Approximate values from a learned model for real and hypothetical materials:

When O on the Se site in P2 Se6 Sn2 (P2₁/c, monoclinic) (at the defect's most favorable μ limit) is calculated with ML-r2SCAN+rVV10 with HSE06 band edges (remark: further charges may be stable), the ΔHf (EF = E_VBM + Eg/2) is 0.48 eV.

When Ti2NiAs (P21/m) is calculated with ML-r2SCAN, from the Fermi surface, the mean plasma energy ħω_p is 2.80 eV.

When Br on the O site in Bi2 Mo3 O12 (P2₁/c, monoclinic) is calculated with ML-r2SCAN with HSE06 band edges (remark: further charges may be stable), the (0/+) thermodynamic transition level above the valence band edge is 2.80 eV.

We ran ML-r2SCAN+rVV10 on Rb2Hg6Se7 (P42nm) and found that its formation energy per atom is -0.50 eV/atom.

When the interface between YPt₂ and Si(111), with Ba segregation is calculated with ML-r²SCAN, the interfacial energy γ is -0.26 J/m2.

We ran ML-r²SCAN on Cr3 Zr1 (Immm, orthorhombic) and found that its modulus of elasticity in shear is 56 GPa.

We ran ML-r2SCAN+rVV10 on Cs3 K3 Mn1 S4 (P4/mbm, tetragonal) (remark: without LO-TO splitting) and found that its ω_max(Γ) is 283 cm-1.

When the interface between SiO₀.₈N₀.₈ and SiGe is calculated with ML-r2SCAN with hybrid band edges (remark: a learned potential made the glass; this method failed a lab check), the conduction-band offset ΔEc (Si₁O₀.₈N₀.₈ minus SiGe) is 2.80 eV.

When In1 O4 P1 (I4̄, tetragonal) is calculated with ML-r²SCAN, the formation energy per atom is -2.13 eV/atom.

When MoS₂(0001) (R3m) covered by KSmSe₂(101̄4) (R3̄m) is calculated with ML-r2SCAN+rVV10 with HSE06 band edges (remark: 4f levels left out), the valence band step from MoS₂ to KSmSe₂ is 0.45 eV.

When Bi(0001) on SrMoO4(112) (scheelite structure) is calculated with ML-r2SCAN+rVV10 with HSE06 band edges, the n-type Schottky barrier height is 1.12 eV.

We ran ML-r2SCAN+rVV10 on Cu1 O2 Zn1 (P2₁/m, monoclinic) (remark: without LO-TO splitting) and found that its ω_max(Γ) is 612 cm-1.

When ZnGa2SnO5 (Cm) is calculated with ML-r2SCAN+rVV10, the predicted band-gap energy is 1.94 eV.

When SiO₂ with a Sc₃Lu metal gate is calculated with ML-r²SCAN (remark: a learned potential made the glass; this method failed a lab check), the WF_eff is 3.31 eV.

When ordered Hg₀.₄Zn₀.₆Te (P6̄m2, hexagonal) is calculated with ML-r2SCAN+rVV10, the incompressibility is 47.5 GPa.

We ran ML-r²SCAN on In1 Pt1 Y1 (P6₃/mmc, hexagonal) and found that its free-carrier plasma frequency is 5.07 eV.

When the (102) face of Fe1 Mg1 Pt2 (P4/mmm, tetragonal) is calculated with ML-r²SCAN, the work function Φ is 4.48 eV.

When Ag6 F12 Os1 (R3̄, rhombohedral) is calculated with ML-r²SCAN, the free-carrier plasma frequency is 0.46 eV.

We ran ML-HSE06 + SOC on a GaAs/Al₀.₀₆₂₅Ga₀.₉₃₇₅As₀.₇₅Sb₀.₂₅ heterostructure, (001) orientation, at the in-plane lattice constant of GaAs (remark: this method failed a lab check) and found that its conduction band step from GaAs to Al₀.₀₆₂₅Ga₀.₉₃₇₅As₀.₇₅Sb₀.₂₅ is 0.08 eV.

We ran ML-r²SCAN on La3CuBi15Ir2Rh3 (R-3m) and found that its predicted band-gap energy is 0.00 eV.

We ran ML-r²SCAN on Cr2 Ru9 Ti1 (R3̄m, rhombohedral) and found that its predicted band-gap energy is 0.00 eV.

When Mg8 Pt1 Zn2 (Immm, orthorhombic) is calculated with ML-r²SCAN, the predicted band-gap energy is 0.00 eV.

When Be3 Hg1 Te6 Zn2 (Pmc2₁, orthorhombic) is calculated with ML-r²SCAN, the modulus of elasticity in shear is 28.8 GPa.

When the (11-20) surface of Fe3B7O13I (R3c) is calculated with ML-r2SCAN+U, the IP is 5.77 eV.

When a neutral In vacancy in Ra4In2Te2S5 (P4/mbm) (In-rich) is calculated with ML-r2SCAN+rVV10, the formation energy E_f is 3.82 eV.

When amorphous Al₂O₃–SiO₂–GeO₂ (32.5 mol% Al₂O₃, 34.4 mol% SiO₂, 33.1 mol% GeO₂) is calculated with ML-r²SCAN (remark: a learned potential made the glass), the dielectric constant κ (static) is 6.69.

We ran ML-HSE06 + SOC on an InAlAs (In fraction 0.125)/In₀.₃₁₂₅Ga₀.₆₈₇₅As₀.₈₁₂₅P₀.₁₈₇₅ heterostructure, (110) orientation, at the in-plane lattice constant of Si (remark: this method failed a lab check) and found that its valence band step from In₀.₃₁₂₅Ga₀.₆₈₇₅As₀.₈₁₂₅P₀.₁₈₇₅ to In₀.₁₂₅Al₀.₈₇₅As is -0.47 eV.

We ran ML-r²SCAN on the (031) face of Ag2 P1 Pt12 Sn1 (Amm2, orthorhombic) and found that its surface energy is 1.42 J/m2.

We ran ML-r2SCAN+U and HSE06 on SrMnSeO6 (P-31c) and found that its ion-clamped dielectric constant is 3.98.

When B3 C3 Hf4 In2 Y4 (P3̄m1, trigonal) is calculated with ML-r²SCAN, the formation energy per atom is -0.69 eV/atom.

When the AlGaN₂(010) (Pmc2₁) [wurtzite (10-10)]/BaSnO₃(100) (Pm3̄m) interface, fit 3 is calculated with ML-r2SCAN+rVV10 (remark: this method failed a lab check), the work of separation per unit area is 2.05 J/m2.

We ran ML-r²SCAN on a dilute Ga dopant in fcc Ag and found that its solution energy referenced to the solute's elemental chemical potential is -0.03 eV.